ML-HSE06 gives Mg2TiCN4 [P-1] an estimated band gap of 2.37 eV.
ML-HSE06 gives C16H8BrClF3NO [P-1] an estimated band gap of 3.38 eV.
ML-HSE06 predicts that SrMg2In6O12 [P-6] has an estimated band gap of 3.45 eV.
ML-HSE06 gives SrInCa2As [I4mm] an estimated band gap of 0.00 eV.
ML-HSE06 gives K3PO4 (TKP) [I-42m] an estimated band gap of 5.59 eV.
ML-HSE06 predicts that SrSc3Te6 [C2/m] has an estimated band gap of 0.00 eV.
ML-HSE06 gives Y3Zn11 [Immm] an estimated band gap of 0.00 eV.
ML-HSE06 gives C24H38Cu4I6N4O4 [P-1] an estimated band gap of 2.82 eV.